ML-HSE06 with spin-orbit coupling where it matters, over all directions gives Al₉B₁₄C₆N₁₃ (space group P2₁/m) an electron effective mass of 0.6 m_e.
ML-r2SCAN+rVV10 gives C₉H₅Cl₂NO (space group P2/c) an electron effective mass of 5 m_e.
ML-r2SCAN predicts that Th(CS3)2 (space group C2/c) has an electron effective mass of 2.3 m_e.
ML-r2SCAN+rVV10 predicts that KAsH₂Br₈ (space group P-1) has an electron effective mass of 1.4 m_e.
ML-r2SCAN+rVV10 gives Cs₂ReO₃Cl₃ (space group Pnma) an electron effective mass of 10 m_e.
ML-r2SCAN+U gives scandium tantalate (space group P2/c) an electron effective mass of 2.2 m_e.
ML-r2SCAN+rVV10 predicts that HfTi2Ni4Sb4 (space group P21) has an electron effective mass of 1.3 m_e.
ML-r2SCAN predicts that Al₃BC₃ (space group R3c) has an electron effective mass of 0.5 m_e.
ML-r2SCAN+rVV10 predicts that Sr(FH₂TeO₃)₂·4H₂O (space group C2/c) has an electron effective mass of 2.6 m_e.
ML-r2SCAN+rVV10 gives Cs6ZnSb2Te (space group R-3m) an electron effective mass of 0.4 m_e.
ML-r2SCAN+rVV10 gives LaAl₄NiSb₃Se₂ (space group Imm2) an electron effective mass of 0.5 m_e.
ML-r2SCAN predicts that Zn₃(BO₃)As (space group P6₃/mmc) has an electron effective mass of 0.26 m_e.
ML-r2SCAN predicts that RaGa2Si3O10 (space group P21/m) has an electron effective mass of 0.4 m_e.
ML-r2SCAN predicts that Li2HfWO6 (space group R3) has an electron effective mass of 2.0 m_e.
ML-r2SCAN+rVV10, without spin-orbit coupling, over all directions gives beryllium selenide (space group F-43m) an electron effective mass of 0.4 m_e.
ML-r2SCAN gives Mn₄CdGeO₆ (space group C2) an electron effective mass of 0.4 m_e.
ML-r2SCAN+U gives Mg₂Mn₃V₂Ge₄O₁₆ (space group P1) an electron effective mass of 10 m_e.
ML-r2SCAN gives KNa₅Be₈O₁₁ (space group P-1) an electron effective mass of 0.6 m_e.
ML-r2SCAN+rVV10 gives Li₂Cd₄Bi₄PS₂Cl₁₅ (space group P-1) an electron effective mass of 0.9 m_e.
ML-r2SCAN+rVV10 predicts that K₆Pa₂Cu₂P₂PtS₁₄ (space group P-1) has an electron effective mass of 16 m_e.
ML-r2SCAN+rVV10 predicts that NH₄F·NH₃ (space group Pca2₁) has an electron effective mass of 0.6 m_e.
ML-r2SCAN gives K₃CdH₅ (space group Pmmm) an electron effective mass of 0.8 m_e.
ML-r2SCAN+rVV10 predicts that Cs₃PaCoH₂Br₁₂ (space group Cm) has an electron effective mass of 21 m_e.
ML-r2SCAN+rVV10 predicts that Sn₈S₅(PS₄)₂ (space group C2/m) has an electron effective mass of 0.5 m_e.
ML-r2SCAN predicts that Na₃ErPbF₈ (space group I4₁/amd) has an electron effective mass of 1.4 m_e.
ML-r2SCAN+rVV10 predicts that CaSn₂Cl₆·5H₂O (space group C2/c) has an electron effective mass of 2.3 m_e.
ML-r2SCAN+rVV10 predicts that C₂₀H₃₆Br₂CuN₁₂O₈ (space group P-1) has an electron effective mass of 28 m_e.
ML-r2SCAN+rVV10, without spin-orbit coupling, over all directions predicts that C₆H₂₄I₂N₄O₂ (space group P2₁/c) has an electron effective mass of 1.0 m_e.
ML-r2SCAN+rVV10 predicts that Sn₃I₄Cl₂ (space group P-3m1) has an electron effective mass of 0.4 m_e.
ML-r2SCAN predicts that Cu₂InBSe₄ (space group I-42m) has an electron effective mass of 0.11 m_e.
ML-r2SCAN+rVV10 gives PaGaBr6 (space group C2/m) an electron effective mass of 13 m_e.
ML-r2SCAN predicts that SrGeIn₂S₆ (space group P1) has an electron effective mass of 0.6 m_e.